formula; symmetry; case; functional; remark; acceptor level (-/0) above Ev [eV]
orthorhombic RbAgSe4; No. 19; As replacing Se (As_{Se}); ML-r²SCAN+rVV10 with HSE06 band edges; further charges may be stable; 1.05
tetragonal BaTaSb3P2O16; No. 121; W replacing Ta (W_{Ta}); ML-DD-RSH-CAM; further charges may be stable; 5.25
tetragonal Ca2GeO4; No. 139; Ni replacing Ge (Ni_{Ge}); ML-DFT-HSE06; further charges may be stable; 1.33
orthorhombic ordered PbSn0.2Ge0.8O3; No. 35; missing Ge atom (v_{Ge}); ML-DFT-HSE06; further charges may be stable; 1.05
monoclinic ZnGaCN3; No. 9; Zn-on-Ga antisite (Zn_{Ga}); ML-DFT-HSE06; further charges may be stable; 0.49
tetragonal GeS2; No. 137; Yb replacing Ge (Yb_{Ge}); ML-r²SCAN+rVV10 with HSE06 band edges; further charges may be stable; 0.69
orthorhombic ordered MgSe0.8S0.2; No. 71; Cl replacing S (Cl_{S}); ML-DFT-HSE06; further charges may be stable; 3.04
monoclinic K3AgF6; No. 14; missing K atom (v_{K}); ML-DFT-HSE06; further charges may be stable; 0.95
tetragonal SrMoO4; No. 88; missing O atom (v_{O}); ML-DD-RSH-CAM; further charges may be stable; 6.48
triclinic Ag2CaZn3Ga2S8; No. 1; missing Ga atom (v_{Ga}); ML-r²SCAN with HSE06 band edges; further charges may be stable; 1.16
hexagonal ZnS; No. 186; S-on-Zn antisite (S_{Zn}); ML-r²SCAN with HSE06 band edges; further charges may be stable; 2.01
AlGaN2; Pmc21; Al vacancy; ML-DFT-HSE06; further charges may be stable; 1.83
trigonal Ca3SeS2; No. 164; As replacing S (As_{S}); ML-r²SCAN with HSE06 band edges; further charges may be stable; 1.18
trigonal MoSeO; No. 164; Sn replacing Mo (Sn_{Mo}); ML-DFT-HSE06; further charges may be stable; 0.50
rhombohedral YAl3(BO3)4; No. 155; N replacing O (N_{O}); ML-DFT-HSE06; further charges may be stable; 2.80
monoclinic MgIn2Si4As4P6; No. 7; Li replacing Mg (Li_{Mg}); ML-r²SCAN+rVV10 with HSE06 band edges; further charges may be stable; 0.06
Ba2Y(CO3)2F3; Pbcn; F vacancy; ML-DD-RSH-CAM; further charges may be stable; 8.15
hexagonal BN; No. 194; C replacing N (C_{N}); ML-DFT-r2SCAN; further charges may be stable; 2.34
hexagonal Si; No. 194; substitutional Ge impurity (Ge_{Si}); ML-r²SCAN with HSE06 band edges; further charges may be stable; 1.30
rhombohedral As2Te3; No. 166; missing As atom (v_{As}); ML-DFT-HSE06; further charges may be stable; 0.01
hexagonal ZnO; No. 186; Cu replacing Zn (Cu_{Zn}); ML-r²SCAN with HSE06 band edges; further charges may be stable; 2.52
orthorhombic NaAsCBr3F7; No. 62; missing F atom (v_{F}); ML-DD-RSH-CAM; further charges may be stable; 4.49
tetragonal MgAl2Te4; No. 125; Te-on-Al antisite (Te_{Al}); ML-r²SCAN+rVV10 with HSE06 band edges; further charges may be stable; 1.31
HfO2; R3m; O on Hf's site; ML-DFT-HSE06; further charges may be stable; 2.01
orthorhombic Mg4SnAs4; No. 63; Ge replacing As (Ge_{As}); ML-DD-RSH-CAM; further charges may be stable; 0.31
orthorhombic Cs4Mg3H10; No. 64; Cu interstitial (Cu_{i}); ML-DFT-HSE06; further charges may be stable; 3.57
orthorhombic MgB2C2; No. 64; Be replacing B (Be_{B}); ML-r²SCAN with HSE06 band edges; further charges may be stable; 0.26
monoclinic BaSb2O6; No. 15; Sn replacing Sb (Sn_{Sb}); ML-r²SCAN with HSE06 band edges; further charges may be stable; 1.41
orthorhombic Ca4AgAuO6; No. 63; Ag-on-Ca antisite (Ag_{Ca}); ML-DD-RSH-CAM; further charges may be stable; 1.06
orthorhombic Na3SrEu2BiSb2; No. 38; C replacing Sb (C_{Sb}); ML-r²SCAN with HSE06 band edges; further charges may be stable; 0.86
rhombohedral BaHf(BO3)2; No. 167; Sn replacing B (Sn_{B}); ML-DFT-HSE06; further charges may be stable; 3.67
tetragonal Ni3Al2O6; No. 139; Al-on-Ni antisite (Al_{Ni}); ML-DD-RSH-CAM; further charges may be stable; 5.24